ML estimates for known or invented materials.

[ML-r2SCAN meta-GGA] In₃Au₂IrY₃ [No. 189]: maximum plasma energy ħω_p = 4.8 eV
[ML-r2SCAN meta-GGA] ThU2SiGe2Se3 [P-6m2]: maximum plasma energy ħω_p = 2.1 eV
[ML-r2SCAN meta-GGA] Te₃Cr₂In₉ [No. 71]: maximum plasma energy ħω_p = 2.8 eV
[ML-r2SCAN meta-GGA] Ga₃Ag₄RhCa₂ [No. 115]: maximum plasma energy ħω_p = 5.4 eV
[ML-r2SCAN+rVV10] Nd4As3Te [Cmmm]: maximum plasma energy ħω_p = 3.7 eV
[ML-r2SCAN meta-GGA] Sr2CuSn3 [Imm2]: maximum plasma energy ħω_p = 3.9 eV
[ML-r2SCAN meta-GGA] CuPdLa₂ [No. 11]: maximum plasma energy ħω_p = 4.3 eV
[ML-r2SCAN meta-GGA] Hf₁₁NiSc [No. 12]: maximum plasma energy ħω_p = 2.7 eV
[ML-r2SCAN meta-GGA] Ga₃IrV₁₂ [No. 47]: maximum plasma energy ħω_p = 2.4 eV
[ML-r2SCAN meta-GGA] Nb2AuC [P63/mmc]: maximum plasma energy ħω_p = 5.3 eV
[ML-r2SCAN meta-GGA] Cu₄MgBa₅ [No. 123]: maximum plasma energy ħω_p = 4.0 eV
[ML-r2SCAN meta-GGA] Bi₂PtSr₂ [No. 12]: maximum plasma energy ħω_p = 3.2 eV